# Predictions of a model fitted to DFT for materials that may not exist

[ML-r2SCAN+rVV10] amorphous HfSrOx (Hf:Sr = 52:48) (remark: a learned potential made the glass): elastic modulus = 86 GPa
[ML-r2SCAN+rVV10] non-crystalline (HfO2)0.692(MgO)0.209(In2O3)0.099 (remark: a learned potential made the glass): elastic modulus = 138 GPa
[ML-r2SCAN+rVV10] non-crystalline Si44C38O13H5 (at.%, 2.655 g/cc) (remark: a learned potential made the glass): elastic modulus = 227 GPa
[ML-r2SCAN+rVV10] non-crystalline B36Te64 (at.%) (remark: a learned potential made the glass): elastic modulus = 26.2 GPa
[ML-r2SCAN+rVV10] amorphous P12Ge10Te34Se44 (remark: a learned potential made the glass): elastic modulus = 16.5 GPa
[ML-DFT (r2SCAN)] a-Fe77Hf9B14 (at.%) (remark: a learned potential made the glass; the modulus is about 15% above a fully relaxed glass's): elastic modulus = 150 GPa
[ML-r2SCAN+rVV10] non-crystalline (SnO2)0.568(SiO2)0.295(In2O3)0.136 (remark: a learned potential made the glass): elastic modulus = 102 GPa
[ML-r2SCAN+rVV10] non-crystalline (Na2O)0.318(Al2O3)0.233(SiO2)0.45 (remark: a learned potential made the glass): elastic modulus = 62 GPa
[ML-r2SCAN+rVV10] amorphous Te41Al33Sn26 oxide (remark: a learned potential made the glass): elastic modulus = 83 GPa
[ML-DFT (r2SCAN)] non-crystalline Ni51B39P10 (at.%) (remark: a learned potential made the glass; the modulus is about 15% above a fully relaxed glass's): elastic modulus = 166 GPa
[ML-r2SCAN+rVV10] amorphous Al69Bi16C15 oxide (remark: a learned potential made the glass): elastic modulus = 108 GPa
[ML-r2SCAN+rVV10] non-crystalline Ta0.46Si0.38Zr0.16O0.892N0.892 (remark: a learned potential made the glass): elastic modulus = 139 GPa